{"compound": "Ti host with Mo solute at T = 750 K", "method": "ML-DFT (r2SCAN)", "grain-boundary segregation free energy ΔG_seg [eV]": -0.4}
{"compound": "Pt host with I solute at T = 600 K", "method": "ML-DFT (r2SCAN)", "grain-boundary segregation free energy ΔG_seg [eV]": -1.0}
{"compound": "Pd host with Re solute at T = 800 K", "method": "ML-DFT (r2SCAN)", "grain-boundary segregation free energy ΔG_seg [eV]": -0.2}
{"compound": "Hg in Cu at 400 K", "method": "ML-DFT (r2SCAN)", "grain-boundary segregation free energy ΔG_seg [eV]": -0.6}
{"compound": "Mo host with Rh solute at T = 850 K", "method": "ML-DFT (r2SCAN)", "grain-boundary segregation free energy ΔG_seg [eV]": -1.2}
{"compound": "Ta host with N solute at T = 700 K", "method": "ML-DFT (r2SCAN)", "grain-boundary segregation free energy ΔG_seg [eV]": -1.3}
{"compound": "Cu host with Fe solute at T = 800 K", "method": "ML-DFT (r2SCAN)", "grain-boundary segregation free energy ΔG_seg [eV]": -0.1}
{"compound": "Ag host with Fe solute at T = 600 K", "method": "ML-DFT (r2SCAN)", "grain-boundary segregation free energy ΔG_seg [eV]": -0.1}
{"compound": "Mo host with B solute at T = 900 K", "method": "ML-DFT (r2SCAN)", "grain-boundary segregation free energy ΔG_seg [eV]": -2.9}
{"compound": "Ni host with Ir solute at T = 800 K", "method": "ML-DFT (r2SCAN)", "grain-boundary segregation free energy ΔG_seg [eV]": -0.2}
{"compound": "P in Co at 800 K", "method": "ML-DFT (r2SCAN)", "grain-boundary segregation free energy ΔG_seg [eV]": -0.8}
{"compound": "Cu host with Ca solute at T = 450 K", "method": "ML-DFT (r2SCAN)", "grain-boundary segregation free energy ΔG_seg [eV]": -1.4}
{"compound": "Pd host with Si solute at T = 800 K", "method": "ML-DFT (r2SCAN)", "grain-boundary segregation free energy ΔG_seg [eV]": -0.9}
{"compound": "Ti host with Nb solute at T = 550 K", "method": "ML-DFT (r2SCAN)", "grain-boundary segregation free energy ΔG_seg [eV]": -0.3}
{"compound": "Rh host with Pd solute at T = 550 K", "method": "ML-DFT (r2SCAN)", "grain-boundary segregation free energy ΔG_seg [eV]": -0.2}
{"compound": "Bi in Ni at 500 K", "method": "ML-DFT (r2SCAN)", "grain-boundary segregation free energy ΔG_seg [eV]": -1.2}
{"compound": "Pt host with Zr solute at T = 500 K", "method": "ML-DFT (r2SCAN)", "grain-boundary segregation free energy ΔG_seg [eV]": -0.2}
{"compound": "Cu host with P solute at T = 750 K", "method": "ML-DFT (r2SCAN)", "grain-boundary segregation free energy ΔG_seg [eV]": -0.8}
{"compound": "Cu host with Be solute at T = 900 K", "method": "ML-DFT (r2SCAN)", "grain-boundary segregation free energy ΔG_seg [eV]": -0.4}
{"compound": "Al host with W solute at T = 800 K", "method": "ML-DFT (r2SCAN)", "grain-boundary segregation free energy ΔG_seg [eV]": -0.3}
{"compound": "Ni host with Zn solute at T = 900 K", "method": "ML-DFT (r2SCAN)", "grain-boundary segregation free energy ΔG_seg [eV]": -0.2}
{"compound": "Mo host with Ba solute at T = 600 K", "method": "ML-DFT (r2SCAN)", "grain-boundary segregation free energy ΔG_seg [eV]": -2.5}
{"compound": "Al host with Rh solute at T = 650 K", "method": "ML-DFT (r2SCAN)", "grain-boundary segregation free energy ΔG_seg [eV]": -0.5}
{"compound": "Cu host with Be solute at T = 700 K", "method": "ML-DFT (r2SCAN)", "grain-boundary segregation free energy ΔG_seg [eV]": -0.4}